formula, symmetry, functional, ρλ product along the least favorable axis [×10⁻¹⁶ Ω m²]
intermetallic Ti2Zr3Ga, P4/mmm, ML-r²SCAN, 29
Ho6Cu9NiRh2, P3, ML-r²SCAN, 27
intermetallic Mn2Co4GaSn, R-3m, ML-r²SCAN, 17
Eu3GeO6, Cmc21, ML-r²SCAN, 200
intermetallic La3Fe2Yb, Pnma, ML-r²SCAN, 59
intermetallic ZrFe3Al9, C2/m, ML-r²SCAN, 28
Y6GaSb2Se3, C2/m, ML-r²SCAN, 42
Al2In3Ga18Sn3Pd, P63/mmc, ML-r²SCAN, 17
SrGa8GePt3Rh6, I41md, ML-r²SCAN, 33
CaBiPd5Si2, R3m, ML-r²SCAN, 29
Ni5PdZn6, Cmmm, ML-r²SCAN, 15
Pr2Pd3Si5 (praseodymium palladium silicide), Ibam, ML-r²SCAN, 39